Q: What does ML-r2SCAN give for tetragonal NiPd2 (I4/mmm, #139)?
A: The speed of longitudinal sound waves is 5.04 km/s.

Task: estimate the ML-r2SCAN result for triclinic Ag2CuO4P (P1, #1).
Answer: speed of longitudinal sound waves 4.30 km/s

Q: What does ML-r2SCAN give for orthorhombic BaK3La2Pt6Zn3 (Cmcm, #63)?
A: The speed of longitudinal sound waves is 2.85 km/s.

Q: What does ML-r2SCAN give for orthorhombic AlFeIrY2 (Imm2, #44)?
A: The speed of longitudinal sound waves is 4.57 km/s.

Q: What does ML-r2SCAN+rVV10 give for tetragonal GeI3Sc4 (I4/mmm, #139)?
A: The speed of longitudinal sound waves is 4.00 km/s.

Task: estimate the ML-r2SCAN result for Sr4Ca3HfRh8N8 (Cmc21).
Answer: speed of longitudinal sound waves 5.23 km/s

Q: What does ML-r2SCAN give for orthorhombic AsLa2Pd8 (Amm2, #38)?
A: The speed of longitudinal sound waves is 4.29 km/s.

Task: estimate the ML-r2SCAN+rVV10 result for triclinic AgF6H15N3PSi6 (P-1, #2).
Answer: speed of longitudinal sound waves 3.21 km/s

Q: What does ML-r2SCAN give for monoclinic Ga2Nd2O7Sr (P21/c, #14)?
A: The speed of longitudinal sound waves is 5.84 km/s.

Task: estimate the ML-r2SCAN result for monoclinic Ba3InPd (C2/m, #12).
Answer: speed of longitudinal sound waves 2.34 km/s

Q: What does ML-r2SCAN give for tetragonal Ba2Cu2Y (P4/mbm, #127)?
A: The speed of longitudinal sound waves is 2.87 km/s.

Task: estimate the ML-r2SCAN result for rhombohedral CuEu4Pt6RhSi8 (R-3m, #166).
Answer: speed of longitudinal sound waves 4.41 km/s

Q: What does ML-r2SCAN give for Ba2NiCu3Si2 (P3m1)?
A: The speed of longitudinal sound waves is 4.29 km/s.

Q: What does ML-r2SCAN give for tetragonal CaCoP2Ru (I-4m2, #119)?
A: The speed of longitudinal sound waves is 6.04 km/s.

Task: estimate the ML-r2SCAN result for TaNb6Mn2 (C2/m).
Answer: speed of longitudinal sound waves 5.04 km/s

Task: estimate the ML-r2SCAN+rVV10 result for monoclinic F10Ge2Sr (C2/c, #15).
Answer: speed of longitudinal sound waves 3.93 km/s

Q: What does ML-r2SCAN give for cubic AlPt7 (Fm-3m, #225)?
A: The speed of longitudinal sound waves is 4.29 km/s.

Task: estimate the ML-r2SCAN result for monoclinic Ag2CuO2 (C2/m, #12).
Answer: speed of longitudinal sound waves 4.00 km/s

Task: estimate the ML-r2SCAN+rVV10 result for rhombohedral BiPTi2 (R-3m, #166).
Answer: speed of longitudinal sound waves 5.02 km/s

Task: estimate the ML-r2SCAN result for tetragonal Ga2Mn2Nb (P4/mbm, #127).
Answer: speed of longitudinal sound waves 5.47 km/s

Q: What does ML-r2SCAN give for tetragonal Ge3Ni2P2Sc11Te3 (P4mm, #99)?
A: The speed of longitudinal sound waves is 5.46 km/s.

Q: What does ML-r2SCAN+U give for orthorhombic FeO16Pd15 (Fmmm, #69)?
A: The speed of longitudinal sound waves is 5.48 km/s.

Task: estimate the ML-r2SCAN result for monoclinic Al3B7BeMg (P2/m, #10).
Answer: speed of longitudinal sound waves 10.24 km/s

Q: What does ML-r2SCAN give for tetragonal Ge4Pt3Sc2Zn (P-4m2, #115)?
A: The speed of longitudinal sound waves is 4.13 km/s.

Q: What does ML-r2SCAN give for BaSc7Zn56 (Amm2)?
A: The speed of longitudinal sound waves is 4.64 km/s.

Task: estimate the ML-r2SCAN+U result for monoclinic Co2O14P4Si (C2/c, #15).
Answer: speed of longitudinal sound waves 6.42 km/s

Q: What does ML-r2SCAN give for tetragonal Ca5Cu2IrSi5Sr2 (P4/mmm, #123)?
A: The speed of longitudinal sound waves is 5.07 km/s.

Task: estimate the ML-r2SCAN result for tetragonal AuCuSe4Ta2 (P4mm, #99).
Answer: speed of longitudinal sound waves 3.43 km/s

Q: What does ML-r2SCAN give for NbPd4Pt (Cmmm)?
A: The speed of longitudinal sound waves is 4.93 km/s.

Task: estimate the ML-r2SCAN+rVV10 result for monoclinic Ag3Cu2Ra18S15Te (P21/m, #11).
Answer: speed of longitudinal sound waves 3.19 km/s

Q: What does ML-r2SCAN give for Na14IrBa14N6 (Pmm2)?
A: The speed of longitudinal sound waves is 2.59 km/s.

Task: estimate the ML-r2SCAN result for Hf3Ti6Al6CuAg3 (C2/m).
Answer: speed of longitudinal sound waves 5.46 km/s